Estimates, from a fitted model

# ML-estimated band gap [electron-volts]; ML-estimated formation enthalpy [eV/atom]; ML-estimated Debye temperature [kelvin]
Cd3GaAgS5, 2.3 -0.69 228
Cs4Si0.7Ge0.3Se4, 2.6 -1.27 121
C4H2CuN1.99Br0.01O2 [C2/c], 2.7 -0.19 259
Mg0.4Zn0.6O, 4.2 -2.32 491
Na2Ti3Bi4O12, 3.2 -2.21 334
NbO0.89N0.5S0.5, 1.1 -1.94 448
AgI0.07F0.93, 2.6 -1.07 178
Ba2CuF2O2, 2.2 -2.88 316
Zn0.85O0.15Cl2, 4.2 -1.26 189
Cd0.6Be0.4Se, 2.6 -0.76 235
Tb2MnCuO6, 1.4 -2.76 424
NaTb(FSe3)2, 1.6 -1.38 192
In0.04Ga0.96Sb, 0.66 -0.21 266
Al0.19Ga0.81As, 1.7 -0.46 345
Lu0.55Sm0.45VO4, 3.6 -3.15 403
RbSnI2Br4Cl, 1.9 -0.93 110